Estimates from a network trained on simulations for possibly hypothetical materials (not simulated directly)

ML-DFT (r2SCAN) gives Ba3Ac4Mg2V2O16 (P-3, no. 147) a κ_min of 1.1 W/(m K).

ML-r2SCAN+rVV10 predicts that hafnium tritelluride (001) [P21/m] on top of Si3Ge(210) [P-4m2] [diamond structure (310)] has an interfacial dipole shift of 0.1 eV.

ML-r2SCAN+rVV10 predicts that Zr5Ge3(0001) [P63/mcm] on top of Pt2B(0001) [P63/mmc] has a contact potential difference Φ(Zr5Ge3) − Φ(Pt2B) of -2.3 eV.

ML-r2SCAN shifted to the HSE06 gap predicts that Cs2Ca2NpO6 (C2/m) has a birefringence (λ = 589 nm) of 0.06.

ML-DFT (r2SCAN) gives PdPt6Al (P4/mmm, no. 123) a Poisson ratio of 0.37.

ML-r2SCAN+rVV10 gives KRbTaTe3 (C2/m, no. 12) an electron density-of-states effective mass of 2.1 m0.

ML-DFT (r2SCAN) gives Ni3Rh4Ir2 (C2/m) an interband contribution to ε2 at 1 eV of 89.

ML-r2SCAN+rVV10 and r2SCAN gives Cu(C4Cl4N2)(SCN) (P21, no. 4) a largest shear piezoelectric strain coefficient of 9 pC/N.

ML-DFT (r2SCAN) predicts that NiCoSe4 (Pnma, no. 62) has a maximum local magnetic moment of 0.9 Bohr magnetons.

ML-r2SCAN+rVV10 predicts that ScSbTe4 (P-1) has an energy offset between the first and second valence bands of 0.12 eV.

ML-DFT (r2SCAN) gives the (10-11) surface of Al3BC3 (P-3c1) an E − E_VBM of occupied surface states of 0.24 eV.

ML-r2SCAN+U predicts that CdFeSi2O6 (P-1, no. 2) has a predicted minimum vertical gap between the valence and conduction bands of 2.1 eV.